Rough figures, taken from calculations and perturbed at random

At the approximate HSE06 level, interstitial O with the W_Hf substitutional defect as its nearest neighbour in monoclinic HfO2 [P21/c] (remark: W_Hf–O_i(+2) is lower with its parts further apart) shows a ε(+2/0) above the valence band maximum of 1.38 eV.
According to approximate HSE06, the Si-on-C substitution adjacent to one H atom in an interstitial position in 4H-SiC has a ε(+1/-1) referenced to the valence band edge of 2.28 eV.